Estimates from a network trained on simulations for materials that may not exist (not first-principles results)

ML-r2SCAN run on amorphous Fe66B20Si14 (remark: a learned potential made the glass) finished: E_form = -0.05 eV/atom
ML-r2SCAN+rVV10 with HSE06 band edges run on B6As(01-12)/PbBrF(001) junction finished: valence-band offset (B6As minus PbBrF) = 0.92 eV
ML-r2SCAN run on KLa2TaO6 (I422) finished: predicted band gap E_g = 4.38 eV
ML-r2SCAN+rVV10 run on glassy In0.5Zn0.31Ga0.19O1.345 (remark: a learned potential made the glass) finished: E_form = -1.76 eV/atom
ML-HSE06 run on Cs2PdTe (Cmcm) finished: predicted band gap E_g = 1.59 eV
ML-r2SCAN run on Na2ThF6 (Pbam), at 300 K finished: phonon thermal conductivity of the isotopically pure crystal = 1.47 W m-1 K-1
ML-r2SCAN+rVV10 run on Li2Cu3Ag10Sb5Se20 (P3m1) finished: predicted band gap E_g = 0.00 eV
ML-r2SCAN run on CaSr2(O2)3 (P42/mnm) finished: predicted band gap E_g = 3.15 eV